Machine-learning estimates, not calculations

When a complex of C on the Si site and interstitial Co in 4H-SiC is calculated with ML-estimated HSE06 (remark: shallow levels aren't counted), the transition level above valence band (0/-1) is 2.98 eV. We ran estimated r2SCAN on migration of the vanadium interstitial in monoclinic HfO₂ (hafnium oxide) (#14) (monoclinic, neutral charge state) and found that its migration barrier is 2.72 eV. When a V_Al vacancy paired with the Al vacancy in α-Al2O3 is calculated with surrogate HSE06, the binding energy (positive if they attract) (v_Al(+1) + v_Al(+1) → v_Al–v_Al(+2)) is 0.97 eV. When a single P atom replacing Zr immediately neighbouring the Ti_Hf substitutional defect in HfZrO4 (Pc) (an ordered alloy) is calculated with surrogate HSE06, the complex binding energy for total charge 0 is 0.43 eV. We ran estimated HSE06 on Ca on Al's site next to Si on N's site in wurtzite AlN and found that its binding energy (Fermi level at the conduction band's bottom) is -0.67 eV. When Mn on Sn's site next to interstitial Cu in rutile SnO2 is calculated with ML-estimated HSE06 (remark: shallow levels aren't counted), the +3/+2 transition level relative to the CBM (downward) is 2.59 eV. We ran ML-HSE06 on the B_Ge-N_O complex in rutile GeO2 (P42/mnm) and found that its association energy for B_Ge(0) + N_O(+2) → B_Ge–N_O(+2) is 3.16 eV. We ran ML-estimated HSE06 on I on O's site next to Si on Hf's site in HfSiO4 (I41/amd) (remark: shallow levels aren't counted) and found that its E_C − ε(+3/+1) is 6.47 eV. We ran ML-predicted HSE06 on the 1NN complex of one Cl atom in an interstitial position with Cd on the Ge sublattice in diamond-cubic Ge (Fd-3m) and found that its binding energy (positive if they attract) (Cd_Ge(-2) + Cl_i(+1) → Cd_Ge–Cl_i(-1)) is 0.96 eV. When the Cu_i-F_i pair in bixbyite In2O3 is calculated with ML-HSE06 (remark: shallow levels aren't counted), the +1/0 ionization level above the VBM is 1.79 eV. When a complex of Ba replacing a Ti atom and Sn on the Ti site in rutile TiO2 (P42/mnm) is calculated with ML-HSE06 (remark: shallow levels aren't counted), the 0/-2 thermodynamic level (from VBM) is 1.04 eV. When Mn(i) carrying total charge -1 in SiGe, ordered as zinc blende (the real alloy is random) is calculated with ML-estimated r2SCAN, the migration barrier is 0.78 eV. When the La-on-Ga substitution and the Re-on-Ga substitution on neighbouring sites in In0.5Ga0.5As, with In and Ga in alternate (001) planes (the real alloy is mostly random) is calculated with estimated HSE06 (remark: shallow levels aren't counted), the +2/+1 ionization level above the VBM is 0.17 eV. When a single La atom replacing Ga and As at a site normally held by N side by side in wurtzite GaN (P63mc) is calculated with estimated HSE06 (remark: shallow levels aren't counted), the transition level above valence band (+2/+1) is 0.47 eV. We ran estimated HSE06 on the Mg_Ga-Nb_Ga pair in InGaZnO4 (P2/m) (an ordered alloy) and found that its binding energy of the complex formed via Mg_Ga(-1) + Nb_Ga(+2) → Mg_Ga–Nb_Ga(+1) is 0.88 eV. When the Si_O-Sn_Ga pair in β-Ga2O3 is calculated with estimated HSE06, the binding energy (positive if they attract) (Si_O(-1) + Sn_Ga(+1) → Si_O–Sn_Ga(0)) is 0.7 eV. We ran ML-predicted HSE06 on O(Te) diffusing via V(Te) carrying total charge 0 in CdTe (F-43m) (zinc-blende) and found that its diffusion barrier is 1.79 eV. When one P atom in place of a host Ti atom in the first coordination shell of Ga on the Sr sublattice in tetragonal SrTiO3 (I4/mcm) is calculated with surrogate HSE06, the binding energy (positive if they attract) (Ga_Sr(-1) + P_Ti(+1) → Ga_Sr–P_Ti(0)) is 0.19 eV. We ran ML-predicted HSE06 on interstitial C next to interstitial Cu in diamond (C) (remark: shallow levels aren't counted) and found that its thermodynamic charge transition level (0/-1) from the valence band is 3.49 eV. We ran ML-estimated r2SCAN on interstitially diffusing Ga in charge state -1 in ZrO2 (P21/c) (monoclinic) and found that its activation energy for migration is 2.17 eV. We ran ML-r2SCAN on vacancy-mediated Ge_Zn (V_Zn partner) with charge 0 in ZnTe (zinc-blende) and found that its rate-limiting migration barrier is 1.61 eV. We ran ML-HSE06 on the Ga-on-O substitution next to substitutional Ga on the Si site in α-quartz SiO2 and found that its binding energy (positive if they attract) (Ga_O(+1) + Ga_Si(-1) → Ga_O–Ga_Si(0)) is 2.55 eV. When a Te_Si substitution paired with interstitial Na in diamond cubic Si is calculated with ML-HSE06 (remark: shallow levels aren't counted), the transition level above valence band (+3/+2) is 0.23 eV.